formula & space group & theory & me* [mₑ] \\
\hline
RbTeO3Cl & P21/m & ML-DFT (r2SCAN) & 0.81 \\
Au2InAlS4 & I-42m & ML-r2SCAN+rVV10 & 0.157 \\
RbLuZnWO6 & R3 & ML-DFT (r2SCAN) & 2.38 \\
HgSb2O6 & P-31m, no. 162 & ML-r2SCAN+rVV10 & 0.211 \\
PuI3 & Cmcm, no. 63 & ML-r2SCAN+rVV10 & 9.2 \\
CaHf15O31 & P1, no. 1 & ML-DFT (r2SCAN) & 4.5 \\
K4Tl4Ga8O21 & P3, no. 143 & ML-r2SCAN+U & 0.47 \\
Sr2YSc2MnO7 & Ima2, no. 46 & ML-r2SCAN+U & 0.91 \\
KSO3Cl & P-3m1 & ML-r2SCAN, without spin-orbit coupling, over all directions & 0.94 \\
CsSrYBr6 & P-31c, no. 163 & ML-r2SCAN+rVV10 & 6.7 \\
CsNa2TlBr6 & P-1, no. 2 & ML-r2SCAN+rVV10 & 0.96 \\
Dy2TeS2 & Immm & ML-DFT (r2SCAN) & 0.50 \\
CaThCl6 & C2/c & ML-r2SCAN+rVV10 & 26.6 \\
NiHf3S6 & P21/m, no. 11 & ML-r2SCAN+rVV10 & 0.97 \\
RbKMg2P2 & P4mm & ML-r2SCAN+rVV10 & 0.259 \\
Y7CdGa7HgSe23 & P3m1, no. 156 & ML-r2SCAN+rVV10 & 0.198 \\